1. SrO3 (Aea2), substitutional lanthanum impurity at the strontium site (La_Sr): an ML model of the study of a defect (r2SCAN, against HSE06's band edges, with one trapped carrier's self-interaction removed) (remark: further charges may be stable) defect's formation energy in mid-gap, under the growth that favours it 0.42 eV
2. Na4Ta2ZnMoN2O8 (P-1), missing oxygen atom (v_O), growth conditions most conducive to defect formation: ML-r2SCAN with HSE06 band edges (remark: further charges may be stable) formation energy with Fermi level in mid gap 0.32 eV
3. Sr3CaTe4 (Cmmm), substitutional lithium impurity at the strontium site (Li_Sr): an ML model of the study of a defect (r2SCAN, against HSE06's band edges, with one trapped carrier's self-interaction removed) (remark: further charges may be stable) defect's formation energy in mid-gap, under the growth that favours it 0.15 eV
4. α-strontium aluminate, substitutional arsenic impurity at the oxygen site (As_O), growth conditions most conducive to defect formation: ML-r2SCAN with HSE06 band edges (remark: further charges may be stable) formation energy with Fermi level in mid gap 3.21 eV
5. InP (P63mc), Sn on In's site, in the growth that favours it most: ML-r2SCAN+rVV10 with HSE06 band edges (remark: further charges may be stable) formation energy with Fermi level in mid gap -0.01 eV
6. Ba4PbS5 (I4), N on S's site, in the growth that favours it most: ML-r2SCAN with HSE06 band edges (remark: further charges may be stable) formation energy with Fermi level in mid gap 3.17 eV
7. Fr3Br2ClF12 (C2/c), hydrogen in an interstitial position (H_i): an ML model of the study of a defect (r2SCAN, against HSE06's band edges) (remark: further charges may be stable) defect's formation energy in mid-gap, under the growth that favours it 0.81 eV
8. BeGeAs2 (I-42d), Sb on Ge's site, in the growth that favours it most: ML-r2SCAN with HSE06 band edges (remark: further charges may be stable) formation energy with Fermi level in mid gap 0.96 eV